Estimated by a model fitted to DFT

Within ML-r2SCAN+rVV10, Lu(0001) (P63/mmc) on VP(10-10) (P63/mmc) is found to have a work of separation of 3.2 J/m². Within ML-r2SCAN+rVV10, BaTe3(001) (P-421m) on AlP(100) (F-43m) is found to have a work of separation of 1.73 J/m². ZnGeP2(101) (I-42d) on GaP(110) (F-43m) was studied in ML-r2SCAN+rVV10, where its work of separation equals 0.94 J/m². Within ML-r2SCAN+rVV10, V5Si3(100) (I4/mcm) on NiF2(100) (P42/mnm) (remark: this method failed a lab check: work of separation) is found to have a work of separation of 1.45 J/m².